{"formula": "Be2ScTaO6", "sg": "R3, #146", "xc": "ML-r2SCAN+U", "Debye temperature [K]": 652}
{"formula": "AlO(OH)", "sg": "Cmc21, #36", "case": "at 300 kelvin", "xc": "ML-r2SCAN+U+rVV10", "median lifetime of the phonons responsible for heat conduction [ps]": 6}
{"formula": "Pnma YScO3(100) on P63/mmc MgMoN2(10-12)", "xc": "ML-r2SCAN+rVV10 with HSE06 band edges", "conduction band step from MgMoN2 to YScO3 [eV]": 1.3}